Rough figures, taken from calculations and perturbed at random

| compound | space group | case | functional | remark | result |
|---|---|---|---|---|---|
| ferroelectric orthorhombic HfO<sub>2</sub> | - | F<sub>O</sub>–Mg<sub>Hf</sub> pair | approximate HSE06 | - | binding energy (positive if they attract) (F_O(+1) + Mg_Hf(-2) → F_O–Mg_Hf(-1)) 0.75 eV |
| monoclinic O<sub>2</sub>Zr | - | Sn<sub>i</sub> diffusion, +4 charge state | approximate r2SCAN | - | migration barrier (along [1 0 1]) 2.39 eV |
| θ-Al<sub>2</sub>O<sub>3</sub> | - | Hf<sub>Al</sub>–Hf<sub>Al</sub> pair | approximate HSE06 | the host may rearrange around Hf_Al–Hf_Al(-1); the host may rearrange around Hf_Al–Hf_Al(-2) | transition level above valence band (-1/-2) 6.12 eV |
| quartz (O<sub>2</sub>Si) | P3<sub>2</sub>21, #154 | S<sub>O</sub>–Sn<sub>Si</sub> pair | approximate HSE06 | the host may rearrange around S_O–Sn_Si(-1) | binding energy (positive if they attract) (S_O(0) + Sn_Si(-1) → S_O–Sn_Si(-1)) 0.92 eV |
| ordered Hf<sub>0.5</sub>Zr<sub>0.5</sub>O<sub>2</sub> | Pc, #7 | N<sub>O</sub>–V<sub>O</sub> pair, an ordered alloy | approximate HSE06 | a level of N_O–v_O may be missing | transition level below conduction band (+1/0) 1.42 eV |
| 3C-CSi | - | vacancy-mediated nitrogen diffusion on the carbon sublattice, +2 charge state, unpaired electrons: 1 | approximate r2SCAN | - | migration barrier (in all three dimensions) 4.46 eV |
| hexagonal La<sub>2</sub>O<sub>3</sub> | - | Al<sub>La</sub>–F<sub>O</sub> pair | approximate HSE06 | - | binding energy (positive if they attract) (Fermi level at the host's own trapped hole's level) 0.05 eV |
| diamond-cubic Ge | - | Mn<sub>i</sub> diffusion, +2 charge state, unpaired electrons: 5 | approximate r2SCAN | - | migration barrier (in all three dimensions) 0.72 eV |
| c-Si | - | B<sub>Si</sub>–F<sub>i</sub> pair | approximate HSE06 | - | binding energy (positive if they attract) (between neutral defects) 1.57 eV |
| bixbyite In<sub>2</sub>O<sub>3</sub> | Ia-3, #206 | Ge<sub>In</sub>–W<sub>In</sub> pair | approximate HSE06 | - | binding energy (positive if they attract) (Ge_In(+1) + W_In(+3) → Ge_In–W_In(+4)) -0.72 eV |
| BN | F-43m | Mn migration by the interstitial mechanism, zinc-blende, charge 0, unpaired electrons: 1 | approximate HSE06 | If the spin changes on the way, to 3 unpaired electrons, the barrier in r2SCAN could be as low as 1.60 eV; If the spin changes on the way, to 3 unpaired electrons, the barrier in HSE06 could be as low as 1.38 eV | migration barrier (in all three dimensions) 1.61 eV |
| rhombohedral AlLaO<sub>3</sub> | - | Hf<sub>Al</sub>–Si<sub>Al</sub> pair | approximate HSE06 | - | binding energy (positive if they attract) (between neutral defects) 0.22 eV |
| wurtzite GaN | P6<sub>3</sub>mc, #186 | Cd<sub>Ga</sub>–Cd<sub>Ga</sub> pair | approximate HSE06 | - | binding energy (positive if they attract) (between neutral defects) 0.98 eV |
| cubic O<sub>3</sub>Sc<sub>2</sub> | Ia-3, #206 | Al<sub>Sc</sub>–V<sub>Sc</sub> pair | approximate HSE06 | the host may rearrange around Al_Sc–v_Sc(+1) | transition level above valence band (+1/0) 0.89 eV |
| GaInO<sub>4</sub>Zn | P2/m, #10 | Al<sub>Ga</sub>–V<sub>Ga</sub> pair, an ordered alloy | approximate HSE06 | the host may rearrange around Al_Ga–v_Ga(0); Al_Ga–v_Ga can rearrange into a lower defect; the host may rearrange around v_Ga(0); v_Ga can rearrange into a lower defect | binding energy (positive if they attract) (between neutral defects) -0.34 eV |
| cubic Y2O3 | Ia-3 | F on O's site next to interstitial H | approximate HSE06 | - | transition level above valence band (0/-1) 5.32 eV |
| GaP | F-43m | Cu migration by the interstitial mechanism, zinc-blende, charge +1 | approximate r2SCAN | - | migration barrier (in all three dimensions) 0.16 eV |